Values estimated by a neural network for real and hypothetical materials (not calculations).

[an ML model of a learned potential] glassy Ga–Sb–Te–Se (32 at.% Ga, 5 at.% Sb, 31 at.% Te and 32 at.% Se): mass density (ρ) = 5.0 g/cm^3
[ML-r²SCAN] glassy Al0.59Si0.32Ti0.09Ox (remark: a learned potential made the glass): formation energy per atom (ΔEf) = -3.0 eV per atom
[ML-r2SCAN with HSE06 band edges] Hf2Ni on O-terminated diamond(001) (remark: this method failed a lab check): Ec − EF at the interface = 2.8 eV
[ML-r2SCAN+rVV10 with HSE06 band edges] P3121 BaZnO2(01-12)/R-3m Bi2Se3(0001) interface: VBO (film − the substrate) = -0.9 eV
[ML-r2SCAN+rVV10] Pm-3m TbZn(100)/Pm-3n V3Si(100) junction (remark: this method failed a lab check): work of separation = 3.4 J m⁻²
[ML-r2SCAN with HSE06's shift] glassy Ge–Si–As–Te (16 at.% Ge, 15 at.% Si, 20 at.% As and 49 at.% Te) (remark: a learned potential made the glass; this method failed a lab check): predicted optical band gap (Tauc) = 0.8 eV
[ML-r²SCAN] crystalline WZrC2 gate electrode on amorphous HfO2 (remark: a learned potential made the glass): rigid work of separation = 1.9 J m⁻²
[ML-r2SCAN+rVV10 with HSE06 band edges] Li(110)/Li2O(110) interface: Ec − EF at the interface = 2.4 eV
[ML-HSE] Mg5CuSb2As2 (P2/m): predicted band gap Eg = 0.0 eV
[ML-r²SCAN] Os3V gate electrode on amorphous SiO2 (remark: a learned potential made the glass; this method failed a lab check): effective work function (EWF) = 4.4 eV
[ML-r2SCAN+rVV10] Fm-3m NaCl(110)/C2/m MnPS3(001) junction (remark: this method failed a lab check): work of separation = 0.2 J m⁻²
[ML-r²SCAN] Tl solute in Ni at 900 K: GB segregation free energy = -1.0 eV
[ML-r²SCAN] orthorhombic Sc-Pd-Ru compound ScPdRu (Imma): B0 = 174 GPa
[ML-r²SCAN] TiVCuNi (F-43m): plasma energy = 2.9 eV
[ML-r2SCAN with hybrid band edges] amorphous Ta0.7Cd0.3O2.05/1L-MoSe2 stack (remark: a learned potential made the glass; this method failed a lab check): electron injection barrier = 1.1 eV
[ML-HSE] triclinic C11H9BrP2O2 (P-1): predicted band gap Eg = 4.4 eV
[ML-r2SCAN+rVV10] double-layer Hf3Te2 (remark: this method failed a lab check): work of separation = 0.46 J m⁻²
[ML-r2SCAN+rVV10] orthorhombic ordered GaSb0.25P0.75 (Pmn21): formation energy per atom = -0.4 eV per atom
[ML-r²SCAN] Ca6RhPt (P-31c): B0 = 30 GPa
[ML-r²SCAN] orthorhombic La-Au-Al compound LaAu4Al (Cmmm): formation energy per atom = -0.7 eV per atom
[ML-r²SCAN] Pt7Cu contact to AlGaAs2(110): interfacial energy = -0.6 J m⁻²
[ML-r²SCAN] amorphous SiO2/HfO2 with an oxide layer of Tl (remark: a learned potential made the glass; this method failed a lab check; the HfO2 is largely crystalline): Vth change = -1.16 V
[ML-r²SCAN] (103)-oriented tetragonal Sc-Ti-Ni compound ScTi2Ni9 surface (P4/mmm): vacuum work function = 4.4 eV
[ML-HSE06+SOC] GaAs0.375P0.625–ZnSe0.9375Te0.0625 heterointerface, (001) orientation, at the in-plane lattice constant of GaAs (remark: this method failed a lab check): VBO (first layer − the second layer) = 0.6 eV
[ML-r²SCAN] hexagonal Ba-Pd-Al compound Ba2PdAl3 (P63/mmc): predicted band gap Eg = 0.0 eV
[ML-r²SCAN] amorphous In77N23 oxide (remark: a learned potential made the glass): static dielectric constant = 15
[ML-r²SCAN] hexagonal barium yttrium palladium fluoride (BaYPd4F2) (P-6m2): plasma energy = 3.4 eV
[ML-HSE] rhombohedral potassium cyanate (R3m): predicted band gap Eg = 6.0 eV
[ML-r²SCAN] Zr3TiO8 (I-42m): high-frequency dielectric constant = 5.2
[ML-r2SCAN+rVV10] Re(0001)/Ca-terminated CaTiO3(010) interface (remark: this method failed a lab check): work of separation = 1.2 J m⁻²
[ML-r²SCAN] LaPtGe (I41md), (105) surface: specific surface energy = 1.1 J m⁻²
[ML-HSE] monoclinic barium pyrovanadate (C2/m), W incorporated on the vanadium sublattice (remark: further charges may be stable): (0/1−) acceptor level above the valence band = 4.6 eV